{"compound": "K₁₀S₂₀Sc₈SnZn", "space_group": "P2/m, #10", "system": "(1 5 1) surface plane", "method": "ML-r2SCAN", "ionization energy [eV]": 4.7}
{"compound": "Ga₂MgSe₄", "space_group": "P-3m1, #164", "system": "(0001) surface plane", "method": "ML-r²SCAN+rVV10", "ionization energy [eV]": 5.2}
{"compound": "Cu₂Ga₄O₇", "space_group": "C2/m, #12", "system": "(2 0 -1) surface plane", "method": "ML-r²SCAN+U", "ionization energy [eV]": 5.5}
{"compound": "Be₂Te₃Zn", "space_group": "Imm2, #44", "system": "(0 1 0) surface plane", "method": "ML-r²SCAN+rVV10", "ionization energy [eV]": 5.5}